NaMoO₅B in Pbcm, no. 57, (100) slab, from the bulk band edges
functional: ML-HSE06
valence band maximum below the vacuum level: 8.33 eV

SiBO₃F in R3, no. 146, (21̄1̄6) slab, from the bulk band edges
functional: ML-r2SCAN
valence band maximum below the vacuum level: 9.70 eV

Sn₄GeTe₄Se in R3m, no. 160, (112̄0) slab, from the bulk band edges
functional: ML-HSE06
valence band maximum below the vacuum level: 4.28 eV

iron(II) oxide in I4/mmm, no. 139, (100) slab, from the bulk band edges
functional: ML-r2SCAN
valence band maximum below the vacuum level: 3.86 eV

GaAsO3 in P63/mmc, (0001) surface, from the bulk band edges
functional: ML-HSE06
valence band maximum below the vacuum level: 6.57 eV

cobalt aluminum vanadium oxide (CoAl₂VO₆) in R3, no. 146, (0001) slab, from the bulk band edges
functional: ML-r2SCAN
valence band maximum below the vacuum level: 4.72 eV

monoclinic cesium bisulfate, (001) slab, from the bulk band edges
functional: ML-r2SCAN
valence band maximum below the vacuum level: 7.01 eV

Y4MnTe7 in Cm, (20-1) surface, from the bulk band edges
functional: ML-r2SCAN+rVV10
valence band maximum below the vacuum level: 5.19 eV